Neural-network predictions for real and hypothetical materials (not first-principles results):

1. Y5Ac2O10Br in C2/m: ML-hybrid DFT (HSE06) high-frequency dielectric constant 3.68
2. Hg3AsN4I in P63mc, No. 186: ML-r2SCAN and r2SCAN+rVV10 high-frequency dielectric constant 6.32
3. In2YCl6 in Fm-3m, No. 225: ML-hybrid DFT (HSE06) high-frequency dielectric constant 3.56
4. C9H11N3O2 in P-1, No. 2: ML-hybrid DFT (HSE06) high-frequency dielectric constant 2.87
5. Cs3Li3U3Si3P7S25 in P-1, No. 2: ML-DFT (r2SCAN) ε∞ (r2SCAN) 4.65
6. Mg2CoSc3S8 in Cmcm, No. 63: ML-hybrid DFT (HSE06) high-frequency dielectric constant 6.09
7. GdTa3O9 in R3m, No. 160: ML-DFT (r2SCAN) ε∞ (r2SCAN) 4.94
8. Cu3ScS3 in Cmc21, No. 36: ML-DFT (r2SCAN) high-frequency dielectric constant 9.7